# Machine-learning estimates (not simulated directly)

With ML-DFT (r2SCAN), we obtain for CoTa<sub>4</sub>N<sub>2</sub>Se<sub>4</sub> (space group No. 10) a bare plasma frequency ω<sub>pl</sub> of 2.28 eV. Calculations on Sc<sub>4</sub>FeCu<sub>3</sub> intermetallic (space group No. 123) with ML-DFT (r2SCAN) yield a bare plasma frequency ω<sub>pl</sub> of 4.58 eV. Calculations on PrIr2Ga2 (space group P4/nmm) with ML-DFT (r2SCAN) yield a bare plasma frequency ω<sub>pl</sub> of 3.98 eV. Calculations on Ca2Mg8Ga3Pd8 (space group Fd-3m) with ML-DFT (r2SCAN) yield a bare plasma frequency ω<sub>pl</sub> of 3.57 eV. Calculations on the indium tin telluride InSnTe<sub>3</sub> (space group No. 12) with ML-r2SCAN+rVV10 yield a bare plasma frequency ω<sub>pl</sub> of 1.90 eV. With ML-DFT (r2SCAN), we obtain for ReIr<sub>7</sub> intermetallic (space group No. 123) a bare plasma frequency ω<sub>pl</sub> of 7.43 eV. With ML-DFT (r2SCAN), we obtain for Hf<sub>2</sub>CuGa<sub>3</sub> intermetallic (space group No. 8) a bare plasma frequency ω<sub>pl</sub> of 3.73 eV. With ML-DFT (r2SCAN), we obtain for Hf2Cu2Al (space group P4/mbm) a bare plasma frequency ω<sub>pl</sub> of 3.46 eV. Calculations on TaNCl (space group R-3m) with ML-r2SCAN+rVV10 yield a bare plasma frequency ω<sub>pl</sub> of 3.20 eV. Calculations on La<sub>6</sub>Ru<sub>2</sub>Ni intermetallic (space group No. 12) with ML-DFT (r2SCAN) yield a bare plasma frequency ω<sub>pl</sub> of 2.74 eV. Calculations on Sc<sub>8</sub>Ni<sub>2</sub>Ir intermetallic (space group No. 12) with ML-DFT (r2SCAN) yield a bare plasma frequency ω<sub>pl</sub> of 1.81 eV. With ML-DFT (r2SCAN), we obtain for CaPtAuAl<sub>5</sub> intermetallic (space group No. 47) a bare plasma frequency ω<sub>pl</sub> of 4.90 eV.